Estimates, from a fitted model

Columns: ML-estimated bandgap [electronvolts]; ML-estimated incompressibility [GPa]
Br9Na3Sb2: 2.70 14.4
ZrSeO: 2.30 125
Ag2BiSe4Tl: 0.42 47.5
SiSnS4: 3.11 20.3
TeRu0.1Pb0.9: 0.26 38.7
KZn0.08Mg0.92Sb: 1.02 25.5
O10SrTi3Y2: 3.34 169
AgPZn: 0.81 83
K2Ga1.8Cu0.2SiSe6: 2.48 22.7
monoclinic AgCeS2 [P2_1, monoclinic]: 1.70 65
LiGa0.34In0.66Te2: 1.77 29.2
Al10B12O41Sr8: 5.94 85
BaFe2Te4: 0.21 24.0
Ba0.06Hg0.94S [P63mc]: 1.37 47.2
F6NaRbTi: 5.74 28.5
Ba1.9Sr0.1CaSO6: 5.33 103